Within ML-r2SCAN, monoclinic Mo₃Nb₂Ge₃ in #8 is found to have an estimated energy gap of 0.0 eV.
Within ML-r2SCAN, tetragonal Nb₄Ta₃ in #139 is found to have an estimated energy gap of 0.0 eV.
Within ML-r2SCAN+rVV10, rhombohedral CeTlSe₂ in #166 is found to have an estimated energy gap of 0.8 eV.
Within ML-r2SCAN+rVV10, monoclinic Sn₂Cu₂Nd in #12 (remark: 4f levels left out) is found to have an estimated energy gap of 0.0 eV.
orthorhombic Y₅I₆In in #71 was studied in ML-r2SCAN, where its estimated energy gap equals 0.0 eV.
monoclinic C₆H₉N₂O₅P in #9 was studied in ML-r2SCAN+rVV10, where its estimated energy gap equals 3.7 eV.
Within ML-r2SCAN+U, tetragonal GeMnScO₄ in #91 is found to have an estimated energy gap of 2.1 eV.
orthorhombic CrAlSe₃ in #36 was studied in ML-r2SCAN+rVV10, where its estimated energy gap equals 1.0 eV.